formula & space group & system & theory & migration barrier [eV] \\
\hline
K$_{2}$ThSeS$_{2}$ & #12 & selenium diffusing interstitially, ion charge: 1, path: the easiest & ML-HSE06 on a learned potential's paths & 0.55 \\
Ta6SiAg2Ge & P4/nmm & Ag migration by the vacancy mechanism, path: the easiest & ML-r2SCAN on a learned potential's paths & 0.74 \\
Ag3Hf3S8 & R-3m & S migration by the vacancy mechanism, path: the easiest & ML-r2SCAN on a learned potential's paths & 0.75 \\
PbZnN$_{2}$ & #33 & vacancy-mediated zinc self-diffusion, ion charge: 3, path: the easiest & ML-HSE06 on a learned potential's paths & 1.65 \\